Surrogate-model predictions:

ML-r2SCAN+rVV10 run on Rb₂CrCl₄ (101) surface [I4/mmm, tetragonal] finished: work function Φ = 3.17 eV
ML-r2SCAN+rVV10 run on amorphous As₀.₄₁Se₀.₃₈Bi₀.₂₁ (remark: a learned potential made the glass) finished: material density = 5.50 g cm⁻³
ML-r²SCAN run on SbTaO₅ (010) surface [Cc, monoclinic] finished: E_vac − E_VBM = 7.52 eV
an ML model of a dielectric-dependent hybrid+SOC run on SrHf0.5Ti0.5O3/CaSnO3 on AgNbO3(001) (remark: this method failed a lab check) finished: valence band offset (first layer relative to the second layer) = 0.61 eV
ML-r2SCAN with HSE06's shift run on amorphous Bi₀.₅₃Ti₀.₃₅W₀.₀₈Zr₀.₀₄O₁.₈₁ (remark: a learned potential made the glass; this method failed a lab check) finished: predicted Tauc gap energy E_T = 3.61 eV
ML-r²SCAN run on Tb₃CuAsSe₇ [P6₃, hexagonal] finished: m_h* = 1.28 m₀
ML-r2SCAN+rVV10 on a learned potential's paths run on YCr₂As₃ [R3̄c, rhombohedral], Crᵢ diffusion, path: the easiest finished: migration barrier = 0.95 eV
ML-r2SCAN with HSE06 band edges run on IrGe/c-BN(001) metal-semiconductor junction (remark: this method failed a lab check) finished: barrier height Φ_Bn = 3.51 eV